Crystal & Space group & System & Theory & Percent of heat-carrying phonon scattering due to four-phonon processes \\
\hline
CdBe$_3$O$_4$ & P3m1, #156 & T = 300 K & ML-r²SCAN & 7.2 \\
BaBeAg$_2$As$_2$ & P-3m1, #164 & T = 300 K & ML-r²SCAN & 21.8 \\
CaCuP$_4$O$_{12}$ & C2/c, #15 & T = 300 K & ML-r²SCAN+U & 26.3 \\
BaSrCa$_2$Sb$_2$O & I4mm, #107 & T = 300 K & ML-r²SCAN+rVV10 & 8.6 \\
Ba$_5$HoNbO$_9$ & P-1, #2 & T = 300 K & ML-r²SCAN & 12.8 \\
BaY2Si2O7F2 & P-1 & at 300 K & ML-r²SCAN & 5.9 \\
TlGdS$_2$ & R-3m, #166 & T = 300 K & ML-r²SCAN+rVV10 & 22.4 \\
Ti$_2$Se$_9$ & C2/c, #15 & T = 300 K & ML-r²SCAN+rVV10 & 10.9 \\
K$_2$VCoP$_2$O$_9$ & P-1, #2 & T = 300 K & ML-r²SCAN+U & 17.4 \\
LuWO$_4$Br & P-1, #2 & T = 300 K & ML-r²SCAN & 20.8 \\
Li$_3$Mg$_2$ZnSbP$_2$ & F-43m, #216 & T = 300 K & ML-r²SCAN+rVV10 & 8.7 \\
YBiFe$_2$O$_6$ & R3, #146 & T = 300 K & ML-r²SCAN+U & 7.8 \\